Values estimated by a neural network for known or invented materials (not simulated directly).

[ML-r2SCAN+rVV10 with HSE06 band edges] Cu2CdGeSe4 (001) [I-42m]/CdTe (110) [F-43m]: valence offset (film less substrate) = 0.5 eV
[ML-r2SCAN+rVV10 with HSE06 band edges] KTaO3 (100) [Pm-3m]/Ba2CaWO6 (001) [I4/m]: valence offset (film less substrate) = -0.4 eV
[ML-r2SCAN+rVV10 with HSE06 band edges] Ba3W2O9 (01-12) [R-3c]/BaF2 (110) [Fm-3m]: valence offset (film less substrate) = 2.4 eV
[ML-r2SCAN+rVV10 with HSE06 band edges] Pnma LaCrO3(100) on R-3m CuCrO2(01-12): valence offset (film less substrate) = -1.1 eV
[ML-r2SCAN+rVV10 with HSE06 band edges] P21/m HfSe3(001) on Fd-3m CoAl2O4(100): valence offset (film less substrate) = 1.8 eV
[ML-r2SCAN+rVV10 with HSE06 band edges] SiC2N4 (111) [Pn-3m]/InSe (0001) [R3m]: valence offset (film less substrate) = -0.9 eV
[ML-r2SCAN+rVV10 with HSE06 band edges] KI (100) [Fm-3m]/BaTiO3 (11-20) [R3m]: valence offset (film less substrate) = 0.9 eV
[ML-r2SCAN+rVV10 with HSE06 band edges] OsP2 (001) [Pnnm]/Al2O3 (0001) [R-3c]: valence offset (film less substrate) = 2.9 eV
[ML-r2SCAN+rVV10 with HSE06 band edges] CaSnO3 (10-14) [R-3]/YH3 (110) [Pm-3m]: valence offset (film less substrate) = -3.3 eV
[ML-r2SCAN+rVV10 with HSE06 band edges] AlF3 (01-12) [R-3c]/Si (100) [Fd-3m], lattice match 4: valence offset (film less substrate) = -7.2 eV
[ML-r2SCAN+rVV10 with HSE06 band edges] PdSe2 (001) [Pbca]/SiO2 (10-11) [P3_221], lattice match 2: valence offset (film less substrate) = 4.1 eV
[ML-r2SCAN+rVV10 with HSE06 band edges] SrWO4 (112) [I4_1/a]/SrO2 (001) [I4/mmm]: valence offset (film less substrate) = -1.7 eV
[ML-r2SCAN+rVV10 with HSE06 band edges] Y2Ti2O7 (100) [Fd-3m]/SnSe (010) [Cmcm]: valence offset (film less substrate) = -3.4 eV
[ML-r2SCAN+rVV10 with HSE06 band edges] In2Si2O7 (110) [C2/m]/YCuO2 (11-20) [P6_3/mmc]: valence offset (film less substrate) = -2.5 eV
[ML-r2SCAN+rVV10 with HSE06 band edges] MgF2 (100) [P4_2/mnm]/ZrOS (110) [P2_13]: valence offset (film less substrate) = -4.6 eV
[ML-r2SCAN+rVV10 with HSE06 band edges] SrSnO3 (010) [Pnma]/MoS2 (0001) [P6_3/mmc]: valence offset (film less substrate) = -1.0 eV
[ML-r2SCAN+rVV10 with HSE06 band edges] CoAl2O4 (110) [Fd-3m]/CsN3 (112) [I4/mcm]: valence offset (film less substrate) = 0.7 eV
[ML-r2SCAN+rVV10 with HSE06 band edges] CuGaS2 (110) [I-42d]/LiF (100) [Fm-3m]: valence offset (film less substrate) = 4.8 eV
[ML-r2SCAN+rVV10 with HSE06 band edges] K2Te (110) [Fm-3m]/MgV2O6 (001) [C2/m]: valence offset (film less substrate) = 2.4 eV
[ML-r2SCAN+rVV10 with HSE06 band edges] La2SiO5 (010) [P2_1/c]/Ba2ZrO4 (001) [I4/mmm]: valence offset (film less substrate) = -0.8 eV
[ML-r2SCAN+rVV10 with HSE06 band edges] Bi2Te2Se (0001) [R-3m]/SeO2 (100) [P4_2/mbc]: valence offset (film less substrate) = 3.9 eV
[ML-r2SCAN+rVV10 with HSE06 band edges] Pna21 MgSiN2(100) on R-3m NaHoS2(10-14) (remark: 4f levels left out): valence offset (film less substrate) = -0.3 eV
[ML-r2SCAN+rVV10 with HSE06 band edges] Cmc21 Gd3GaO6(110) on Fm-3m SrF2(111) (remark: 4f levels left out): valence offset (film less substrate) = 3.2 eV
[ML-r2SCAN+rVV10 with HSE06 band edges] GeTe (11-20) [R3m]/TaON (100) [P2_1/c]: valence offset (film less substrate) = 2.8 eV
[ML-r2SCAN+rVV10 with HSE06 band edges] CaSe (100) [Fm-3m]/BaWO4 (101) [I4_1/a]: valence offset (film less substrate) = 3.4 eV
[ML-r2SCAN+rVV10 with HSE06 band edges] CuInSe2 (110) [I-42d]/Rb2SnCl6 (111) [Fm-3m]: valence offset (film less substrate) = 2.9 eV
[ML-r2SCAN+rVV10 with HSE06 band edges] NaCl (110) [Fm-3m]/Si (100) [Fd-3m], lattice match 3: valence offset (film less substrate) = -4.2 eV
[ML-r2SCAN+rVV10 with HSE06 band edges] SrN2O6 (100) [Pa-3]/Ga2AsP (001) [P-4m2] [zincblende (100)]: valence offset (film less substrate) = -4.9 eV
[ML-r2SCAN+rVV10 with HSE06 band edges] MgSc2S4 (110) [Fd-3m]/CeO2 (110) [Fm-3m], lattice match 2: valence offset (film less substrate) = 1.2 eV
[ML-r2SCAN+rVV10 with HSE06 band edges] P3221 SiO2(10-10) on Fm-3m NaH(100): valence offset (film less substrate) = -2.3 eV
[ML-r2SCAN+rVV10 with HSE06 band edges] Ba2PbO4 (001) [I4/mmm]/ZrS2 (0001) [P-3m1]: valence offset (film less substrate) = 0.5 eV
[ML-r2SCAN+rVV10 with HSE06 band edges] Fm-3m SnF3(111) on Pm-3m Mg3NF3(100): valence offset (film less substrate) = -0.6 eV